{"compound": "Ar(111) on an AlInN₂(010) [wurtzite (10-10)] substrate", "method": "ML-r²SCAN+rVV10 with HSE06 band edges", "valence offset (film less substrate) [eV]": -5.3}
{"compound": "MgAu₂O₄", "space_group": "I4/mmm", "method": "ML-r²SCAN+U", "shear modulus [GPa]": 38}
{"compound": "(112̄1)-oriented SrIrIn surface", "space_group": "P6̄2m", "method": "ML-RPBE", "adsorption energy of S by RPBE [eV]": -2.0}
{"compound": "Ca₃Au₂In", "space_group": "P4/mmm", "method": "ML-PBEsol with spin–orbit coupling", "phonon-limited resistivity at 300 K [μΩ cm]": 20}
{"compound": "Ba3Ta2Ge3Ru4O21", "space_group": "R32", "method": "ML-r²SCAN+U and HSE06", "static dielectric constant": 15}
{"compound": "Sc₃RuC₄/AlGaAs₂(110) interface", "method": "ML-r²SCAN with HSE06 band edges", "remark": "this method failed a lab check", "electron barrier [eV]": 0.7}
{"compound": "Mg₂Zn₂PBr₅", "space_group": "P2₁/m", "method": "ML-GW (G₀W₀@HSE06)", "predicted band gap [eV]": 4.3}
{"compound": "CsCe(CO₃)₂", "space_group": "C2/c", "method": "ML-r²SCAN+U", "formation energy [eV per atom]": -2.4}
{"compound": "zinc gallium telluride", "space_group": "I4̄", "system": "substitutional Mn on the Zn site (Mn_Zn)", "method": "ML-HSE06 hybrid DFT", "remark": "further charges may be stable", "transition level above valence band (+1/0) [eV]": 0.0}
{"compound": "lanthanum oxybromide", "space_group": "P4/nmm", "system": "substitutional N on the O site (N_O)", "method": "ML-DD-RSH-CAM", "remark": "further charges may be stable", "transition level above valence band (0/-1) [eV]": 2.4}
{"compound": "MgAl₂Se₄(0001) on an InSb(100) substrate", "method": "ML-r²SCAN+rVV10 with HSE06 band edges", "valence offset (film less substrate) [eV]": -1.4}
{"compound": "Mg₇In₂Al₂", "space_group": "C2/m", "method": "ML-r2SCAN meta-GGA", "predicted band gap [eV]": 0.0}
{"compound": "Ba₂FeH₆", "space_group": "Fm3̄m", "method": "ML-HSE06 hybrid DFT", "predicted band gap [eV]": 3.2}
{"compound": "Ca₆Pt₉Se₁₁S", "space_group": "C2/m", "method": "ML-r²SCAN+rVV10", "shear modulus [GPa]": 23}
{"compound": "Sc₃Na₂Zn", "space_group": "P4/mmm", "method": "ML-r2SCAN meta-GGA", "formation energy [eV per atom]": 0.0}
{"compound": "(101̄)-oriented CoMn(PO₄)₂ surface", "space_group": "P2₁/m", "system": "from the bulk band edges", "method": "ML-HSE06 hybrid DFT", "ionization energy [eV]": 9.0}